Compound & Symmetry & System & Theory & Remark & Result \\
\hline
Ni–Ge–As–Sb glass (73 at.% Ni, 10 at.% Ge, 4 at.% As and 13 at.% Sb) & - & - & ML-r2SCAN+rVV10 & a learned potential made the glass & Young's modulus 95 GPa \\
In0.25Ga0.75As/Si0.96875Ge0.03125 on Ge(110) & - & - & ML-HSE06 + spin-orbit coupling & this method failed a lab check & VBO (first layer relative to the second layer) 0.19 eV \\
amorphous Si55As23Al22 oxide & - & - & ML-r2SCAN with HSE06's shift & a learned potential made the glass; this method failed a lab check & estimated band gap energy by the Tauc method 5.53 eV \\
ZnCu₂GeTe₃S & Cm, monoclinic & Zn-site Al & ML-r2SCAN+rVV10 with HSE06 band edges & further charges may be stable & trap level Et − Ev (+1/0) 0.48 eV \\
CdCaSrAsP & P4₁, tetragonal & - & ML-r2SCAN+rVV10 & - & electron effective mass m* 0.257 m₀ \\
AuFeSc₄ & C2/c, monoclinic & - & ML-DFT (r2SCAN) & - & shear modulus 20.2 GPa \\
amorphous As26Sb20Ge13Te17Se24 & - & - & ML-r2SCAN+D3 & a learned potential made the glass & estimated bandgap without tail states 1.19 eV \\
VGe2 on Si(110), with segregated Te & - & - & ML-DFT (r2SCAN) & - & areal energy density of the interface 1.08 J/m2 \\
orthorhombic PtSi(011) on a hexagonal Li₃P(0001) substrate & - & - & ML-r2SCAN+rVV10 with HSE06 band edges & this method failed a lab check & electron Schottky barrier 0.21 eV \\
TaV2Si6 & P6/mmm & - & ML-DFT (r2SCAN) & - & shear modulus 152 GPa \\
SnGa₂Mg₄P₁₀ & I4̄, tetragonal & - & ML-hybrid DFT (HSE06) & - & estimated energy gap 1.93 eV \\
Ba₂SeO₄F₂ & P1̄, triclinic & - & ML-DFT (r2SCAN) & - & shear modulus 19.5 GPa \\